Approximate values: calculated results with some random noise added.

Property: Gibbs free energy of grain boundary segregation; system: N in the Au matrix (T = 650 K); approximate r2SCAN value: -0.41 eV.
With approximate r2SCAN, the Gibbs free energy of grain boundary segregation for Y in the Al matrix (T = 600 K) is -1.13 eV.
For Nb in the Co matrix (T = 650 K), the Gibbs free energy of grain boundary segregation expected from approximate r2SCAN is about -0.7 eV.
For magnesium in hexagonal close-packed cobalt at 800 K, the approximate r2SCAN Gibbs free energy of grain boundary segregation is about -0.70 eV.
The approximate r2SCAN result for the Gibbs free energy of grain boundary segregation of Ni in the Pt matrix (T = 400 K) is about 0.28 eV.
For Al in the Cu matrix (T = 850 K), the approximate r2SCAN Gibbs free energy of grain boundary segregation is -0.08 eV.
The short answer is that the approximate r2SCAN Gibbs free energy of grain boundary segregation for Sn in the Cu matrix (T = 650 K) is about -0.51 eV.
The Gibbs free energy of grain boundary segregation obtained with approximate r2SCAN for Pd in the Ru matrix (T = 500 K) is about -0.35 eV.
The approximate r2SCAN prediction for the Gibbs free energy of grain boundary segregation of Bi in the Ni matrix (T = 550 K) is about -1.13 eV.
Applied to Sn in the Ir matrix (T = 800 K), approximate r2SCAN gives the Gibbs free energy of grain boundary segregation as about -0.9 eV.
If approximate r2SCAN is used for Mo in Pt at 700 K, the resulting Gibbs free energy of grain boundary segregation is about -0.07 eV.
